Surrogate-model predictions

monoclinic HfO2 (P21/c), Ag on Hf's site next to Mg on Hf's site; ML-estimated HSE06; pairing energy for Ag_Hf^0 + Mg_Hf^1+ ⇌ (Ag_Hf-Mg_Hf)^1+ (positive = bound) 0.86 eV
wurtzite GaN (P63mc), interstitial Fe next to interstitial Ga; ML-predicted HSE06; pairing energy for Fe_i^1+ + Ga_i^1+ ⇌ (Fe_i-Ga_i)^2+ (positive = bound) 0.28 eV
4H-SiC (P63mc), Ga_C–Ni_i center; ML-predicted HSE06; pairing energy for Ga_C^1- + Ni_i^0 ⇌ (Ga_C-Ni_i)^1- (positive = bound) 0.46 eV
beta-Ga2O3, Ca_Ga–Co_i center; ML-predicted HSE06; pairing energy for Ca_Ga^1- + Co_i^2+ ⇌ (Ca_Ga-Co_i)^1+ (positive = bound) 0.99 eV
bixbyite In2O3 (Ia-3), interstitial C next to interstitial Na; ML-predicted HSE06; pairing energy for EF = Ev + Eg/2 (positive = bound) -1.28 eV
α-quartz GeO2 (P3121), Ca_Ge–Ti_Ge center; ML-HSE06; pairing energy for Ca_Ge^0 + Ti_Ge^0 ⇌ (Ca_Ge-Ti_Ge)^0 (positive = bound) 0.78 eV
ZB GaAs, Mo_Ga–Ta_Ga center; ML-predicted HSE06; pairing energy for n-type limit, EF = Ec (positive = bound) 0.36 eV
Si-I, As_Si–Co_i center; estimated HSE06; pairing energy for As_Si^1+ + Co_i^1+ ⇌ (As_Si-Co_i)^2+ (positive = bound) -0.51 eV
zinc-blende Si0.5Ge0.5 (F-43m), Ga_Si–Hf_Si center, an ordered alloy; ML-HSE06; pairing energy for Ga_Si^1- + Hf_Si^0 ⇌ (Ga_Si-Hf_Si)^1- (positive = bound) 0.02 eV
corundum (Al2O3), Cl_O–Li_i center; estimated HSE06; pairing energy for EF = Ev + Eg/2 (positive = bound) -0.19 eV
hexagonal La2O3 (P-3m1), interstitial H next to interstitial Mn; ML-HSE06; pairing energy for H_i^1- + Mn_i^0 ⇌ (H_i-Mn_i)^1- (positive = bound) 0.29 eV
wurtzite AlN (P63mc), Nb_Al–Na_i center; ML-estimated HSE06; pairing energy for Nb_Al^2- + Na_i^1+ ⇌ (Nb_Al-Na_i)^1- (positive = bound) 1.92 eV
diamond-cubic Ge (Fd-3m), F_i–Mn_i center; ML-HSE06; pairing energy for F_i^1- + Mn_i^2+ ⇌ (F_i-Mn_i)^1+ (positive = bound) 0.94 eV
quartz (SiO2) (P3221), P_O–Zr_Si center; ML-HSE06; pairing energy for neutral defects (positive = bound) 0.33 eV
zinc-blende AlAs, F_i–N_i center; estimated HSE06; pairing energy for F_i^1- + N_i^1+ ⇌ (F_i-N_i)^0 (positive = bound) 1.23 eV